Approximate values: calculated results with some random noise added.

Method: approximate r2SCAN+rVV10 with HSE06 band edges; property: conduction offset (film less substrate); structure: Pnma SrHfO3(001) on Pnma Sb2Se3(100); value: 2.62 eV.
Next is Pnnm FeAs2(001) on P-3m1 Mg3Nb6O11(0001), where approximate r2SCAN+rVV10 with HSE06 band edges puts the conduction offset (film less substrate) at about -0.32 eV.
The approximate r2SCAN+rVV10 with HSE06 band edges result for the conduction offset (film less substrate) of P63mc CdS(10-10) on F-43m AlSb(110) is about -0.5 eV.
Next is P-4m2 InGaP2(100) [zincblende (110)] on Pnnm InS(010), where approximate r2SCAN+rVV10 with HSE06 band edges puts the conduction offset (film less substrate) at -0.42 eV.
For rhombohedral AlF3(01-12) with a rock-salt KI(100) overlayer, the conduction offset (film less substrate) at the approximate r2SCAN+rVV10 with HSE06 band edges level of theory is -0.6 eV.
As for cubic GeTe(100) with a rock-salt MgO(100) overlayer, the conduction offset (film less substrate) with approximate r2SCAN+rVV10 with HSE06 band edges comes out at about 4.5 eV.
With the approximate r2SCAN+rVV10 with HSE06 band edges functional, the conduction offset (film less substrate) for orthorhombic SrNb6O16(010) with a tetragonal SnO(001) overlayer works out to about 0.2 eV.
When InSe(0001) (P6_3/mmc) with a cubic SrCl2(110) overlayer is treated with approximate r2SCAN+rVV10 with HSE06 band edges, the conduction offset (film less substrate) is 3.8 eV.
The value we adopt for the approximate r2SCAN+rVV10 with HSE06 band edges conduction offset (film less substrate) of zircon-type HfSiO4(110) with a M'-GdTaO4(010) overlayer (remark: 4f levels left out) is about -1.0 eV.
For monoclinic ZrSe3(001) with a rock-salt LiI(100) overlayer, the conduction offset (film less substrate) at the approximate r2SCAN+rVV10 with HSE06 band edges level of theory is about 3.08 eV.
Turning to cubic Mg2Sn(111) with a zinc-blende ZnTe(110) overlayer, the approximate r2SCAN+rVV10 with HSE06 band edges conduction offset (film less substrate) amounts to about 1.0 eV.
Within approximate r2SCAN+rVV10 with HSE06 band edges, the conduction offset (film less substrate) for orthorhombic SiSe2(010) with a tetragonal InGaP2(100) [zincblende (110)] overlayer comes to about 0.95 eV.
The short answer is that the approximate r2SCAN+rVV10 with HSE06 band edges conduction offset (film less substrate) for trigonal Ge2As2Te5(0001) with a trigonal BiPO4(0001) overlayer is about 1.9 eV.
